Estimates, from a fitted model

# ML-estimated band-gap energy [eV]; ML-estimated compression modulus [gigapascals]
Rh$_{2}$Se$_{3}$ = 0.53 119
GdGe4Lu3S8Se6 = 2.2 45.5
SnTe$_{0.8}$Se$_{0.2}$ = 0.21 40.7
Ag$_{2}$TeCl$_{6}$ = 2.7 20.9
Tb$_{8}$CrTe$_{13}$Cl$_{0.98}$H$_{0.02}$ = 0.64 56
Mo$_{2}$Rb$_{2}$Si$_{2}$O$_{11}$ = 3.1 59
K2Mo3Se3O16 = 3.1 34.2
tantalum cobalt oxide TaCoO3 = 2.7 191
InGeS$_{3}$ = 2.2 38.6
In$_{1.9}$Fe$_{0.1}$O$_{3}$ = 3.1 179
Mg$_{5}$PBr$_{0.7}$Cl$_{7.3}$ (C2/m, No. 12) = 4.4 31.7
Cu$_{2}$In$_{2}$MgSe$_{5}$ = 1.4 52
ScCeSr$_{3}$S$_{6}$ (R-3c, No. 167) = 2.2 60
K2.7Na0.3As = 0.9 16.8
Sr2PN3 = 3.4 105
In2HgO4 = 2.4 155
Lu$_{7}$RbSe$_{11}$ = 1.8 49.3
EuNO4 = 3.3 67
Zn$_{0.55}$Mg$_{0.45}$B$_{2}$O$_{4}$ = 7.2 193
CsDy$_{2}$Ag$_{2.95}$Cu$_{0.05}$Te$_{5}$ = 1.2 33.5
Tb$_{1.3}$Dy$_{0.7}$SnS$_{5}$ = 1.5 82
BaCrMnS$_{4}$ (Fd-3m, No. 227) = 1.2 54
Nd$_{1.8}$Eu$_{0.2}$Hf$_{2}$O$_{7}$ (Fd-3m, No. 227) = 4.6 176
Ga$_{4}$GeSb$_{2}$S = 0.9 64
Bi$_{1.6}$Sb$_{0.4}$Te$_{2}$S = 0.26 40.9
Ta$_{3}$RbGe$_{2}$O$_{12}$ = 4.1 101
CuGa$_{0.9}$In$_{0.1}$Se$_{2}$ (I-42d, No. 122) = 1.6 65
Ca0.4Sr1.6CdTeO6 = 3.9 129
InP0.83Sb0.17 = 0.9 64
Im-3 CoAs0.75Sb2.25 = 0.27 103
PtCo$_{3}$F$_{8}$ = 3.8 101
CaGeSnO$_{5}$ = 4.4 112